| Crystal | Symmetry | Method | Result |
|---|---|---|---|
| LaCo2Ni3 | P6/mmm | ML-r2SCAN meta-GGA | slope of ln(magnetic moment) vs. ln(volume) 0.8 |
| NiPtTeO6 | P-31c | ML-r2SCAN meta-GGA | F_vib(200 K) 66 meV per atom |